ML-r2SCAN with HSE06 band edges gives the sulfur vacancy in NdEuCuS3 (No. 62) (at the defect's most favorable μ limit) (remark: further charges may be stable) a formation energy ΔEf with the Fermi level at the center of the bandgap of 2.2 eV.
ML-r2SCAN with HSE06 band edges gives a copper substitutional on magnesium in SrMgSbF (No. 129) (at the defect's most favorable μ limit) (remark: further charges may be stable) a formation energy ΔEf with the Fermi level at the center of the bandgap of 0.3 eV.